Estimates, from a fitted model

compound | ML-estimated direct gap [eV]
MgO3Tb 5.27
B6Ge0.1Sn0.9 1.70
Ag4Cu3Ga6Se14 1.34
BiFS 2.36
BiGeO3 3.01
Na2Nd2Te13Y6 1.14
monoclinic As2PdS6 (C2) 1.77
Sr4As3O10 5.23